glassy Y$_{0.56}$B$_{0.27}$Ti$_{0.17}$ was studied in ML-DFT-r2SCAN (remark: a learned potential made the glass; the modulus is about 15% above a fully relaxed glass's), where its Young's modulus (Y) equals 54 GPa. Ca migration by the interstitial mechanism in Ca2Ti3O8 [P4332] (charge: 2, path: the easiest) was studied in ML-HSE06 on a learned potential's paths, where its migration energy equals 1.41 eV. the InP (001)/Co interface was studied in ML-DFT-r2SCAN, where its energy per unit interface area equals 1.12 J/m^2. A (107) slab of tetragonal Ag8 Lu1 O32 Sc7 Sr16 [I4/mmm] was studied in ML-DFT-r2SCAN, where its E$_{surf}$ equals 0.99 J/m^2.